ML estimates (not first-principles results).

* orthorhombic LaBa2Br8 (Immm, #71): ML-r²SCAN modulus of hydrostatic compression 25 GPa
* hexagonal Ga3Pd2RuMg3 (P-62m, #189): ML-r²SCAN modulus of hydrostatic compression 105 GPa
* rhombohedral Sr2Ni3Ge4Pd (R-3m, #166): ML-r²SCAN modulus of hydrostatic compression 85 GPa
* monoclinic Ge8H10CdClN5O2S2 (P2_1, #4): ML-r2SCAN+rVV10 modulus of hydrostatic compression 21 GPa
* triclinic SnPd3Ir2O8 (P-1, #2): ML-r²SCAN modulus of hydrostatic compression 163 GPa
* triclinic C20H12ClO2PS (P-1, #2): ML-r2SCAN+rVV10 modulus of hydrostatic compression 10 GPa
* orthorhombic Cu2Rh2Y3Si4 (Immm, #71): ML-r²SCAN modulus of hydrostatic compression 132 GPa
* cubic V2B (Fm-3m, #225): ML-r²SCAN modulus of hydrostatic compression 243 GPa